Estimates, from a fitted model

Columns: ML-estimated ionization energy [eV]; ML-estimated fundamental gap [eV]; ML-estimated volume per atom [Å³]; ML-estimated total thermal conductivity [W/(m K)]
BaCs$_{2}$N$_{8}$Pt$_{2}$S$_{8}$ (No. 123): 5.62, 2.10, 23.2, 1.7
Tl$_{2}$Se$_{3}$ (thallium(III) selenide) (No. 62): 5.01, 1.08, 28.1, 0.54
Ba3SrCd2Ag3P5: 3.60, 1.12, 24.8, 1.5
Sr2PrHg4P5: 4.32, 0.65, 24.0, 1.1
CeO$_{2}$Ag$_{0.0034}$K$_{0.0008}$: 6.30, 3.27, 13.27, 11
As$_{2}$Ge$_{3}$: 5.04, 0.78, 21.4, 6.7
H$_{8}$C$_{2}$OS$_{2}$Br$_{2}$N$_{4}$: 7.20, 3.94, 13.06, 1.1
BeAg2GeS4: 6.58, 2.89, 19.56, 0.8
CCuNO: 6.33, 4.03, 13.97, 2.2
Ru$_{0.96}$Pt$_{0.04}$S$_{1.95}$: 5.45, 1.33, 14.68, 17
Br$_{2}$O$_{5}$P$_{4}$: 7.33, 4.16, 20.4, 2.4
CaS5N2F4: 7.22, 3.25, 18.99, 1.3
Br$_{10}$KSb$_{3}$: 6.79, 2.78, 33.9, 0.41
Y9Zn2H6C6I: 3.95, 1.25, 15.74, 3.9
F$_{2}$Te: 7.12, 3.08, 18.07, 1.9
MnGa4Se7: 6.32, 2.53, 24.9, 1.8
Mg$_{2}$N$_{2}$Ni: 4.34, 1.19, 11.26, 9
I$_{9}$K$_{3}$Sb$_{2}$ (No. 164): 5.91, 1.99, 43.8, 0.34
CeCsIn$_{2}$S$_{5}$: 5.14, 2.31, 27.6, 0.9
Cl$_{3}$Mo$_{0.41}$NW$_{0.59}$: 7.65, 2.02, 24.8, 1.4
Br$_{6}$Cs$_{2}$Tc: 6.16, 2.04, 34.1, 0.56
C$_{7}$ClF$_{4}$Rb: 6.68, 3.45, 15.02, 1.5
Al$_{3}$AsP$_{2}$: 6.22, 2.22, 21.2, 29
BaB$_{2}$O$_{3.4}$S$_{0.6}$: 5.97, 4.80, 14.73, 2.5
Mn2Se2O7: 6.97, 3.81, 13.65, 2.0